Machine-learning estimates, not calculations

Interstitial Mn neighboring Hf replacing Al (Mnᵢ–Hf_Al) in sapphire (Al₂O₃) was studied in ML-predicted HSE06 hybrid DFT, where its binding energy of the complex for (Hf_Al–Mnᵢ)²⁻ from Hf_Al⁻ + Mnᵢ⁻ (energy cost of separating the pair) equals 1.25 eV. O replacing S neighboring F replacing S (OS–FS) in tungstenite (WS₂) (P6₃/mmc, No. 194) was studied in ML-HSE06 hybrid DFT, where its binding energy of the complex for (F_S–O_S)⁰ from F_S⁰ + O_S⁰ (energy cost of separating the pair) equals 0.33 eV. Within ML-HSE06 hybrid DFT, N on O's site next to interstitial Fe in tetragonal SrTiO3 (I4/mcm) is found to have a binding energy of the complex for neutral pair from neutral constituents (energy cost of separating the pair) of 2.02 eV. Within ML-predicted HSE06 hybrid DFT, W replacing Zn neighboring F replacing Te (WZn–FTe) in zinc-blende ZnTe is found to have a binding energy of the complex for (F_Te–W_Zn)⁻ from F_Te⁻ + W_Zn⁰ (energy cost of separating the pair) of 0.75 eV. Within estimated HSE06 hybrid DFT, Sn replacing Ge neighboring Ga replacing Ge (SnGe–GaGe) in quartz-type GeO₂ is found to have a binding energy of the complex for (Ga_Ge–Sn_Ge)⁺ from Ga_Ge⁺ + Sn_Ge⁰ (energy cost of separating the pair) of 0.22 eV. Within ML-estimated HSE06 hybrid DFT, C replacing O neighboring Ba replacing Ce (CO–BaCe) in fluorite CeO₂ is found to have a binding energy of the complex for E_F = E_v + E_g/2 (energy cost of separating the pair) of 2.4 eV. S replacing N neighboring Al replacing B (SN–AlB) in cubic BN (F4̄3m, No. 216) was studied in ML-estimated HSE06 hybrid DFT, where its binding energy of the complex for (Al_B–S_N)⁺ from Al_B⁰ + S_N⁺ (energy cost of separating the pair) equals -0.63 eV. An O vacancy neighboring N replacing O (VO–NO) in polar orthorhombic HfO₂ (Pca2₁, No. 29) was studied in ML-HSE06 hybrid DFT, where its binding energy of the complex for (N_O–V_O)⁷⁺ from N_O⁵⁺ + V_O²⁺ (energy cost of separating the pair) equals -0.8 eV. Interstitial C next to interstitial Cu in C (Fd-3m) was studied in ML-estimated HSE06 hybrid DFT, where its binding energy of the complex for neutral pair from neutral constituents (energy cost of separating the pair) equals 3.78 eV. Within ML-predicted HSE06 hybrid DFT, interstitial Na neighboring substitutional S (Naᵢ–S_Si) in diamond cubic Si is found to have a binding energy of the complex for p-type limit, E_F = E_v (energy cost of separating the pair) of -0.68 eV. Within ML-HSE06 hybrid DFT, a vacancy of Si next to interstitial N in α-quartz SiO2 (P3221) is found to have a binding energy of the complex for (V_Si–Nᵢ)²⁺ from V_Si⁰ + Nᵢ²⁺ (energy cost of separating the pair) of 4.36 eV. Within ML-estimated HSE06 hybrid DFT, interstitial N neighboring Ag replacing Si (Nᵢ–Ag_Si) in 4H-SiC is found to have a binding energy of the complex for (Ag_Si–Nᵢ)⁺ from Ag_Si⁰ + Nᵢ⁺ (energy cost of separating the pair) of 1.4 eV.